Neural-network predictions for real and hypothetical materials:

ML-r²SCAN with HSE06's shift predicts that a-Mg0.35Te0.33Al0.32Ox (remark: a learned potential made the glass; this method failed a lab check) has a predicted Tauc gap of 4.08 eV.

ML-r²SCAN with HSE06's shift predicts that a-Ba0.62Ta0.38Ox (remark: a learned potential made the glass; this method failed a lab check) has a predicted Tauc gap of 5.13 eV.

ML-r²SCAN with HSE06's shift predicts that a-Ge–Sb–S (17 at.% Ge, 20 at.% Sb and 63 at.% S) (remark: a learned potential made the glass; this method failed a lab check) has a predicted Tauc gap of 2.20 eV.

ML-r²SCAN with HSE06's shift predicts that a-Al-Si-Hf-O-N (cation ratio Al:Si:Hf = 66:21:13, N/(N+O) = 0.5) (remark: a learned potential made the glass; this method failed a lab check) has a predicted Tauc gap of 4.27 eV.

ML-r²SCAN with HSE06's shift predicts that a-Zn–In–Ti–Se (43 at.% Zn, 19 at.% In, 12 at.% Ti and 26 at.% Se) (remark: a learned potential made the glass; this method failed a lab check) has a predicted Tauc gap of 1.48 eV.

ML-r²SCAN with HSE06's shift gives a-In0.64Ta0.36Ox (remark: a learned potential made the glass; this method failed a lab check) a predicted Tauc gap of 3.61 eV.

ML-r²SCAN with HSE06's shift predicts that a-Hf-Al-O-N (cation ratio Hf:Al = 92:8, N/(N+O) = 0.05) (remark: a learned potential made the glass; this method failed a lab check) has a predicted Tauc gap of 4.72 eV.

ML-r²SCAN with HSE06's shift predicts that amorphous antimony-selenium (20 at.% Sb and 80 at.% Se) (remark: a learned potential made the glass; this method failed a lab check) has a predicted Tauc gap of 1.23 eV.

ML-r²SCAN with HSE06's shift gives amorphous aluminum boron oxide (B/(Al+B) = 0.17) (remark: a learned potential made the glass; this method failed a lab check) a predicted Tauc gap of 5.87 eV.

ML-r²SCAN with HSE06's shift predicts that amorphous N56Bi44 oxide (remark: a learned potential made the glass; this method failed a lab check) has a predicted Tauc gap of 3.83 eV.

ML-r²SCAN with HSE06's shift gives amorphous As6In15Te57Se22 (remark: a learned potential made the glass; this method failed a lab check) a predicted Tauc gap of 0.73 eV.

ML-r²SCAN with HSE06's shift gives a-Hf0.43Zr0.41Al0.16Ox (remark: a learned potential made the glass; this method failed a lab check) a predicted Tauc gap of 5.28 eV.

ML-r²SCAN with HSE06's shift gives a-Ta0.62Al0.34Ti0.04Ox (remark: a learned potential made the glass; this method failed a lab check) a predicted Tauc gap of 4.69 eV.

ML-r²SCAN with HSE06's shift gives amorphous Ti30As13Se57 (remark: a learned potential made the glass; this method failed a lab check) a predicted Tauc gap of 1.68 eV.

ML-r²SCAN with HSE06's shift predicts that a-Mg0.53Al0.32B0.15Ox (remark: a learned potential made the glass; this method failed a lab check) has a predicted Tauc gap of 5.04 eV.

ML-r²SCAN with HSE06's shift predicts that a-Ge–Te–Se (9 at.% Ge, 34 at.% Te and 57 at.% Se) (remark: a learned potential made the glass; this method failed a lab check) has a predicted Tauc gap of 0.95 eV.

ML-r²SCAN with HSE06's shift gives a-Ge–P–Te (25 at.% Ge, 14 at.% P and 61 at.% Te) (remark: a learned potential made the glass; this method failed a lab check) a predicted Tauc gap of 0.50 eV.

ML-r²SCAN with HSE06's shift predicts that amorphous Cu72Li10Y10Mg8 oxide (remark: a learned potential made the glass; this method failed a lab check) has a predicted Tauc gap of 3.40 eV.

ML-r²SCAN with HSE06's shift predicts that amorphous Sn77La9Zn7Si7 oxide (remark: a learned potential made the glass; this method failed a lab check) has a predicted Tauc gap of 2.65 eV.

ML-r²SCAN with HSE06's shift predicts that a-Si0.49Sr0.41Bi0.1Ox (remark: a learned potential made the glass; this method failed a lab check) has a predicted Tauc gap of 4.73 eV.

ML-r²SCAN with HSE06's shift gives a-Zn-Te-O-N (cation ratio Zn:Te = 57:43, N/(N+O) = 0.22) (remark: a learned potential made the glass; this method failed a lab check) a predicted Tauc gap of 3.14 eV.

ML-r²SCAN with HSE06's shift predicts that amorphous Ta44Ca35Mg14W7 oxide (remark: a learned potential made the glass; this method failed a lab check) has a predicted Tauc gap of 4.77 eV.

ML-r²SCAN with HSE06's shift predicts that a-Al0.5Sr0.41Si0.09Ox (remark: a learned potential made the glass; this method failed a lab check) has a predicted Tauc gap of 5.24 eV.

ML-r²SCAN with HSE06's shift gives a-Ta0.55Te0.29Ti0.16Ox (remark: a learned potential made the glass; this method failed a lab check) a predicted Tauc gap of 4.06 eV.